Estimates for ideal, clean interfaces

surrogate r²SCAN+rVV10 predicts that cubic RuAl(110) on tetragonal Cs2HgO2(101) (remark: this method failed a lab check: work of separation) has a work of separation of 0.42 J/m². surrogate r²SCAN+rVV10 gives R-3m LiPb(11-20) on Pnma LaYO3(100) (remark: this method failed a lab check: work of separation) a work of separation of 1.01 J/m². surrogate r²SCAN+rVV10 predicts that cubic Ir(100) on orthorhombic SrSn(111) has a work of separation of 3.44 J/m². surrogate r²SCAN+rVV10 predicts that A15 W(110) on cubic ScAl3(110) has a work of separation of 4.18 J/m². surrogate r²SCAN+rVV10 gives Pnma PdSi(111) on Cmcm Fe3Al2Si4(001) a work of separation of 3.81 J/m². surrogate r²SCAN+rVV10 gives monoclinic Ta2Se3(10-1) on tetragonal CaO2(001) (remark: this method failed a lab check: work of separation) a work of separation of 0.4 J/m². surrogate r²SCAN+rVV10 gives P63/mmc PtSb(10-10) on P63/mmc Ta2GaC(0001) a work of separation of 3.22 J/m². surrogate r²SCAN+rVV10 gives hexagonal NiSb(0001) on hexagonal LiPd(10-10) a work of separation of 2.99 J/m². surrogate r²SCAN+rVV10 gives Pm-3m NdZn(100) on P6/mmm YCu5(0001) a work of separation of 2.69 J/m². surrogate r²SCAN+rVV10 predicts that hexagonal TaB2(10-12) on cubic Hg3S2Cl2(100) (remark: this method failed a lab check: work of separation) has a work of separation of 2.26 J/m². surrogate r²SCAN+rVV10 predicts that A15 Nb3Au(111) on hexagonal Ru(0001) has a work of separation of 4.88 J/m². surrogate r²SCAN+rVV10 predicts that ReO3-type ScF3(100) on cubic InP(110) has a work of separation of 0.7 J/m². surrogate r²SCAN+rVV10 gives cubic Fe3O4(100) on tetragonal MnIr(110) a work of separation of 2.72 J/m². surrogate r²SCAN+rVV10 gives Cmcm ZrGe2(010) on F-43m GaSb(100) (remark: this method failed a lab check: work of separation) a work of separation of 1.81 J/m². surrogate r²SCAN+rVV10 predicts that trigonal IrGe4(10-11) on cubic YSb(100) has a work of separation of 1.44 J/m². surrogate r²SCAN+rVV10 gives tetragonal V3B2(201) on hexagonal TaS2(0001) a work of separation of 2.18 J/m².